Estimates, from a fitted model

Columns: ML-estimated band gap [electron volts]; ML-estimated melting temperature T_m [K]; ML-estimated formation enthalpy [eV/atom]; ML-estimated Debye temperature θ_D [kelvins]; ML-estimated mean atomic volume [Å³]
KEuBr3 (potassium europium bromide) | 3.02, 927, -2.3, 151, 36
Ga0.97In0.03Ta4Se8 (gallium indium tantalum selenide) | 0.11, 1645, -0.9, 221, 22
Na0.5Cu1.3S (sodium copper sulfide) | 1.40, 1071, -0.56, 265, 16.7
Tl6Cu(SeO5)2 | 2.31, 857, -0.9, 170, 18.2
Cd0.98Zn0.02Te0.96Se0.04 | 1.47, 1281, -0.51, 162, 33
Cd5.9InSn0.1O8 | 2.40, 1567, -1.4, 331, 13.3
PO9S | 4.69, 275, -0.9, 222, 16.2
Cu0.5Ge0.8Sn0.2Pb1.75S4 | 1.51, 1025, -0.49, 204, 24